Approximate values from a learned model for real and hypothetical materials (not first-principles results)

With ML-HSE, we obtain for KO3 (I4/mcm) an electronic part of the relative permittivity (εel) of 2.19.
Calculations on a (310)-oriented Mn2Be surface (I4/mcm, no. 140) with ML-GGA-PBEsol yield a vacuum work function of 4.68 eV.
With an ML model of a learned potential, we obtain for Al0.6Sr0.23Ti0.11Si0.06O1.47 glass a mass density (ρ) of 3.33 g/cm^3.
With ML-r²SCAN, we obtain for Ca6PdO8 (Fm-3m, no. 225) a low-frequency dielectric constant of 10.8.
With ML-r²SCAN, we obtain for TbCoGa (P-62m, no. 189) an electrical resistivity at 300 K of 93 uOhm cm.
With ML-r²SCAN, we obtain for Li3Nb4Re2Te12 (P31m, no. 157) a ΔEf of -0.53 eV/atom.
With ML-r²SCAN, we obtain for a film of V on α-Ga2O3 (0001) an interface energy of -3.02 J/m2.
Calculations on HfGeS4 (P-3m1, no. 164) with ML-r2SCAN and r2SCAN+rVV10 yield a low-frequency dielectric constant of 15.6.
Calculations on HfSnO4 (Pmn21, no. 31) with ML-r²SCAN yield an ε∞ (r2SCAN) of 4.22.
With ML-r2SCAN+rVV10 with HSE06 band edges, we obtain for P3121 Se(10-10) on I-42d AgAlS2(101) a valence band offset ΔEv (positive if lower in the substrate) of 0.64 eV.
Calculations on tetragonal TmOI (001) with a rhombohedral Ba3As2O8 (01-12) overlayer with ML-r2SCAN+rVV10 with HSE06 band edges (remark: 4f levels left out) yield a valence band offset ΔEv (positive if lower in the substrate) of -0.48 eV.
Calculations on a native Sb interstitial (Sb_i) in Ag3SbSe3 (Pnma, no. 62) with ML-r2SCAN with HSE06 band edges (remark: further charges may be stable) yield a trap level Et − Ev (+/0) of 0.78 eV.
With ML-r2SCAN+U, we obtain for BaS(PO4)2 (C2/m, no. 12) a ΔEf of -2.34 eV/atom.
With ML-r²SCAN, we obtain for Y3CrO6 (Cmc21) an electronic part of the relative permittivity (εel) of 4.30.
Calculations on 1L-MoSe2 in contact with TiTe2 with ML-r2SCAN+rVV10 with HSE06 band edges (remark: this method failed a lab check) yield a Schottky barrier Φn of 1.15 eV.
With ML-r²SCAN, we obtain for a film of Gd on BeTe (001) an interface energy of -1.76 J/m2.